Estimates, from a fitted model

# ML-estimated band gap E_g [eV]; ML-estimated thermal conductivity [W m⁻¹ K⁻¹]
Ba2Ni0.8Zn0.2TeO6: 3.39, 2.36
Ti2LiN3: 1.29, 7.6
Ge0.98Si0.02O2: 4.87, 21.5
Fe7Li4K3O14: 2.49, 4.85
Ag5Fe3RbPS10: 1.37, 0.77
InPrS3: 1.59, 1.12
K2SiCl6: 5.40, 0.93
InSb2S4Cl0.2I0.8 [C2/m, No. 12]: 1.75, 0.76
K3Li2Ga3Br6Cl8: 4.80, 0.60
RbTb2CuTe2.8Se1.2: 1.16, 0.98
Sr1.8Ca0.2LiCoN2: 0.95, 1.98
AgSmEuTe3: 1.18, 0.85
PbO1.9S0.1 [P4_2/mnm, No. 136]: 2.14, 2.40
MgLiNaS2: 4.22, 2.77
RbP0.2As0.8Se4: 1.86, 0.66
Y0.87As0.13RuO4: 0.70, 3.96
Ge0.07Ca0.93Se: 3.45, 3.81
GaAgS4Si: 3.44, 0.86
AuBa2RbC6N8: 4.22, 1.51
K2MnP2S7: 2.74, 1.30
TmGeO4Cl: 4.84, 3.43
HgCdS2 [C2/m, No. 12]: 2.03, 1.54
GaZn2KS4: 3.53, 2.29
BiHgCsS3: 1.93, 0.373